Crystal & Symmetry & Case & Theory & Remark & Result \\
\hline
Ge1 Se3 Tb1 & #14 & evaluated at temperature T = 300 K & ML-DFT-r2SCAN & - & isotopically pure κ_ph 0.89 W/(m·K) \\
Eu1 Po1 & #225 & polonium–europium anti-site defect pair, charge: 0 & ML-DFT-r2SCAN & - & total energy change on exchanging the positions of two nearby atoms 7.08 eV \\
Ba1 Mg4 Zn1(130) surface & #63 & - & ML-DFT-r2SCAN & - & WF 3.11 eV \\
Cu1 H1 K1 Mo1 O5 & #62 & - & ML-DFT-r2SCAN & - & B_0 46.4 GPa \\
FeCo2 & P-3m1 & (0001) surface & ML-DFT-r2SCAN & - & WF 4.35 eV \\
InGaS3 & P61 & (11-20) surface & ML-r2SCAN+rVV10 & - & surface energy σ 0.59 J/m2 \\
Fd-3m ScNi2(111) on P-4m2 AlGaAs2(100) [zincblende (110)] & - & - & ML-r2SCAN+rVV10 & this method failed a lab check & work of separation 2.57 J/m2 \\
amorphous Mg₂₁Al₁₅.₅Hf₆.₄O₅₇.₁ & - & - & ML-r2SCAN with HSE06's shift & a learned potential made the glass; this method failed a lab check & estimated Tauc-plot optical bandgap 5.35 eV \\
Co2Hg2B & Cmcm & - & ML-DFT-HSE06 & - & estimated band-gap energy 0.00 eV \\
Rh1 Sb2 Ti5(100) surface & #140 & - & ML-DFT-r2SCAN & - & WF 4.15 eV \\
TiSb₂–CdZnTe₂(001) interface & - & - & ML-DFT-r2SCAN & - & γ_int 0.75 J/m2 \\
Ca1 F6 Mn1 & #225 & - & ML-r2SCAN+U & - & average electron effective mass 3.5 m_e \\